# Surrogate-model predictions for possibly hypothetical materials (not simulated directly)

ML-r²SCAN+rVV10 run on Cs2Au3 (space group No. 166) finished: energy of cohesion = 2.80 eV per atom
ML-r2SCAN run on LaY5In3 (space group P63/mcm) finished: energy of cohesion = 4.01 eV per atom
ML-r²SCAN+rVV10 run on KCu4AsS4 (space group No. 4) finished: energy of cohesion = 3.75 eV per atom
ML-r2SCAN run on BaTeO2(SO4) (space group No. 1) finished: energy of cohesion = 4.56 eV per atom
ML-r2SCAN run on Sr2CaAl3 (space group Imm2) finished: energy of cohesion = 2.95 eV per atom
ML-r2SCAN run on SiRuCO (space group P-3m1) finished: energy of cohesion = 6.07 eV per atom
ML-r2SCAN run on Nb4SC2 (space group No. 63) finished: energy of cohesion = 7.05 eV per atom
ML-r2SCAN run on PdPt3Ga2 (space group No. 164) finished: energy of cohesion = 5.03 eV per atom